Estimated by a model fitted to DFT

cubic LaB6(111) on top of orthorhombic OsP2(001)
functional: estimated r²SCAN+rVV10
remark: this method failed a lab check: work of separation
work of separation: 2.43 J/m2